Learned estimates of DFT results for known or invented materials (not calculations)

[ML-r2SCAN meta-GGA] Au2Mo3O12 in Pba2, Au/Mo site exchange, charge: 0: energy cost of swapping two nearby atoms = 3.22 eV
[ML-r2SCAN meta-GGA] HfZr4O in C2/c, Zr/Hf site exchange, charge: 0: energy cost of swapping two nearby atoms = 0.47 eV